Properties predicted by machine learning for materials that may not exist (not first-principles results)

compound  space group  system  theory  remark  result
Sr3LaGe4O12  Amm2  -  ML-HSE06  -  predicted band-gap energy 0.00 eV
AlKO₈Se₂  Cmmm  -  ML-r2SCAN  -  shear modulus G 40.5 GPa
amorphous Te64Hf21Nb15 oxide  -  -  ML-r²SCAN with HSE06's shift  a learned potential made the glass; this method failed a lab check  predicted optical gap E_opt from Tauc extrapolation 3.70 eV
MgSe  P6₃/mmc  -  ML-r2SCAN  -  predicted band-gap energy 2.74 eV
monolayer TiS3 on Pt3Sn(111)  -  -  ML-r²SCAN+rVV10  -  rigid work of separation 1.13 J/m²
CaMg₃O₄  Cmmm  -  ML-r2SCAN  -  isotopically pure average lattice thermal conductivity at 300 K (r2SCAN, BTE) 13.7 W m-1 K-1
monolayer phosphorene on a graphite electrode  -  -  ML-r²SCAN+rVV10 with HSE06 band edges  this method failed a lab check  electron Schottky barrier 0.74 eV
GaIrZn  P4/nmm  -  ML-r2SCAN  -  bare plasma frequency ωpl 4.76 eV
amorphous SiO₂/HfO₂ interface modified by an oxide layer of 50 at.% Mg and 50 at.% Ta on a cation basis  -  -  ML-r2SCAN  a learned potential made the glass; this method failed a lab check; the HfO2 is largely crystalline  threshold voltage shift ΔVth -0.162 V
ordered TaTe₀.₅Se₁.₅  P-3  -  ML-HSE06  -  predicted band-gap energy 0.00 eV
Ag₄CdGa₂O₈Pb  C2/m  -  ML-r2SCAN  -  predicted band-gap energy 0.31 eV
Hf₂InZn₂  P4/mbm  -  ML-r2SCAN  -  ΔEf -0.26 eV/atom
Bi₂NiO₆Pd  P2₁/c  -  ML-r²SCAN+U  -  bulk modulus B 139 GPa
Al₃LaTe₆  Cc  -  ML-r²SCAN and r²SCAN+rVV10  -  high-frequency dielectric constant 7.37
monolayer HfSe₂ on an Y(10-10) electrode  -  -  ML-r²SCAN+rVV10  -  rigid work of separation 2.08 J/m²
Ba₃Ga₃Sb₅  C2/c  -  ML-r2SCAN  -  isotopically pure average lattice thermal conductivity at 300 K (r2SCAN, BTE) 0.66 W m-1 K-1
bcc Ta  -  isolated Cu solute atom  ML-r2SCAN  -  solution energy relative to the elemental solute 0.69 eV
amorphous Si61Al36Ni3 oxynitride with 50% N  -  -  ML-r2SCAN  a learned potential made the glass  static relative permittivity εr 8.0
Ca₂La₂O₅  Cmcm  -  ML-r2SCAN  -  ΔEf -3.38 eV/atom
CoFe₂Ir  P4/mmm  -  ML-r2SCAN  -  predicted band-gap energy 0.00 eV
MgSrZn  P6₃/mmc  -  ML-r2SCAN  -  ΔEf -0.10 eV/atom
As₂Ni₃O₈  R-3m  (11-23)-oriented surface  ML-r²SCAN+rVV10  -  ionization potential (IP) 6.66 eV
MnPb₃S₄  R-3m  -  ML-HSEsol  -  high-frequency dielectric constant 11.4
amorphous Zr0.7La0.3O1.85 on Ga2AsP  -  -  ML-r²SCAN with hybrid band edges  a learned potential made the glass; this method failed a lab check  CBO (barrier for electrons) 1.32 eV
Zr₂Si/β-Ga₂O₃(100) interface  -  -  ML-r2SCAN  -  γ_int -2.93 J/m²
Mg₃O₂₂TiW₃Zr₆  P-3  (10-11)-oriented surface, from the bulk band edges  ML-r²SCAN+U  -  ionization potential (IP) 4.66 eV
O₆V₂Zn  C2/c  at 300 K  ML-r²SCAN+U  -  κ_lat without phonon-isotope scattering 2.31 W m-1 K-1
PdPt₂W  Amm2  -  ML-r2SCAN  -  bare plasma frequency ωpl 4.04 eV
monolayer HfSe2 on Ti2CCl2  -  -  ML-r²SCAN+rVV10  -  rigid work of separation 0.24 J/m²
KLa2Te3  Fddd  (103) surface  ML-r²SCAN+rVV10  -  electron work function 2.92 eV
amorphous Si67K22Y11 oxide  -  -  ML-r²SCAN+rVV10  a learned potential made the glass  E_form -3.01 eV/atom
amorphous Mn68B21Ca11 oxynitride with 16% N  -  -  ML-r²SCAN+rVV10  a learned potential made the glass  Young's modulus E 65 GPa